Ba₆CaMg₄Cr₆Sn (P2₁/m) by ML-r2SCAN meta-GGA -> Young's modulus 32.4 GPa
Tm₃N₂ (R3̄m) by ML-r2SCAN+D4 -> Young's modulus 158 GPa
C₁₁H₁₇TiO₉Ca (P1) by ML-r2SCAN+rVV10 -> Young's modulus 21.9 GPa
NbMg₂SbP (P4/nmm) by ML-r2SCAN meta-GGA -> Young's modulus 95 GPa
K₄TeO₅ (I4) by ML-r2SCAN meta-GGA -> Young's modulus 55 GPa
ZrCuSb₂ (Pmmn) by ML-r2SCAN meta-GGA -> Young's modulus 114 GPa
Ba₃Pd₈Hg (R3m) by ML-r2SCAN meta-GGA -> Young's modulus 72 GPa
Mg4Pt2Cu (P3m1) by ML-r2SCAN meta-GGA -> Young's modulus 89 GPa
CsAlH4 (Ama2) by ML-r2SCAN meta-GGA -> Young's modulus 16.1 GPa
ZrNb₆Ga (Amm2) by ML-r2SCAN meta-GGA -> Young's modulus 95 GPa
Cu2WSb4 (I-42m) by ML-r2SCAN+rVV10 -> Young's modulus 105 GPa
LaGdCaTiO6 (P43212) by ML-r2SCAN+U -> Young's modulus 172 GPa
TbCr₄Fe₈ (I4/mmm) by ML-r2SCAN meta-GGA -> Young's modulus 173 GPa
SrNi2Pt (R-3m) by ML-r2SCAN meta-GGA -> Young's modulus 104 GPa
La2Pr3P5O15 (C2/m) by ML-r2SCAN+rVV10 -> Young's modulus 112 GPa
Y₂InGa₂ (P4/mbm) by ML-r2SCAN meta-GGA -> Young's modulus 118 GPa
TaAu₂ (Fd3̄m) by ML-r2SCAN+rVV10 -> Young's modulus 184 GPa
LiSr₆Ga₆TaO₁₈ (R3̄) by ML-r2SCAN+D4 -> Young's modulus 107 GPa
Sc₃Ru₂IrSn₃ (P6̄2m) by ML-r2SCAN meta-GGA -> Young's modulus 118 GPa
MgAl₂NiB₂O₈ (R3m) by ML-r2SCAN+U -> Young's modulus 298 GPa
Ca3Ni7Cu2 (R-3m) by ML-r2SCAN meta-GGA -> Young's modulus 131 GPa
ZrCu₂As₂ (Pnma) by ML-r2SCAN+rVV10 -> Young's modulus 128 GPa
Mg4FeCu3 (P4/mmm) by ML-r2SCAN meta-GGA -> Young's modulus 96 GPa
Y₃Pb₂Te (I4/mmm) by ML-r2SCAN meta-GGA -> Young's modulus 82 GPa